ML-r2SCAN gives a neutral Ti vacancy (VTi) in Ca1 O5 Ti2 [Pnma, No. 62] (Ti-rich limit) an energy of formation of 13.38 eV.
ML-HSE06 on a learned potential's paths predicts that Amᵢ migration in Am1 Ba2 Na1 O6 [Fm3̄m, No. 225] (ion charge: 2, path: the easiest) has a migration energy ΔE_m of 1.36 eV.
ML-optB86b-vdW predicts that NiV3S6 [R-3] has an estimated bandgap of 0.00 eV.
ML-r2SCAN with hybrid band edges predicts that the a-Sc₀.₆Zr₀.₄O₁.₇/4H-SiC interface (remark: a learned potential made the glass; this method failed a lab check) has an electron tunneling barrier of 0.46 eV.
ML-r2SCAN gives the (111) surface plane of Au1 Sc2 [Fm3̄m, No. 225] a r²SCAN adsorption energy of H of -1.05 eV.
an ML model of a dielectric-dependent hybrid+SOC predicts that NaTa0.25Sb0.75O3/PbSn0.5Ti0.5O3 on LaAl0.25Sc0.75O3(001) (remark: this method failed a lab check) has a VBO (NaTa₀.₂₅Sb₀.₇₅O₃ relative to PbSn₀.₅Ti₀.₅O₃) of -1.38 eV.
ML-r2SCAN with HSE06's shift predicts that a-Y₂O₃–ZrO₂–TiO₂–SrO (40.8 mol% Y₂O₃, 29.6 mol% ZrO₂, 21.1 mol% TiO₂, 8.5 mol% SrO) (remark: a learned potential made the glass; this method failed a lab check) has an estimated optical band gap (Tauc) of 4.62 eV.
ML-r2SCAN+rVV10 gives InAsSe3 [C2/m] a conduction-band effective mass of 0.257 mₑ.
ML-r2SCAN with HSE06 band edges predicts that V₂C on BAs(001) (remark: this method failed a lab check) has an electron injection barrier of 1.15 eV.
ML-HSE06 gives CrRhO3 [P-4n2] an estimated bandgap of 2.94 eV.
an ML model of a dielectric-dependent hybrid+SOC gives the BaTiO₃/Y₀.₅La₀.₅ScO₃ interface on KNbO₃(001) (remark: this method failed a lab check) a CBO (La₀.₅Y₀.₅ScO₃ relative to BaTiO₃) of 2.89 eV.
ML-r2SCAN+rVV10 gives the (001) surface plane of C₈H₈BiCl₃N₄ [P1̄, No. 2] an ionization potential (IP) of 6.74 eV.
ML-r2SCAN predicts that Au1 In2 La8 Re3 V6 [C2/m, No. 12] has a formation energy per atom of -0.17 eV atom⁻¹.
ML-r2SCAN+rVV10 with HSE06 band edges gives an In-for-Ge substitution (InGe) in Ge4 S1 Se3 [P1̄, No. 2] (in the growth regime where the defect forms most readily) (remark: further charges may be stable) a formation energy ΔE_f with the Fermi level at the center of the bandgap of 0.66 eV.
ML-r2SCAN gives BaSi on In₂AsP(001) a specific interface energy γ_i of -0.78 J m-2.
ML-r2SCAN+rVV10 gives an Y₄C₅(010) (Pbam)/ZrN(100) (Fm3̄m) junction, coincidence cell 2 (remark: this method failed a lab check) a work of separation per unit area of 2.01 J m-2.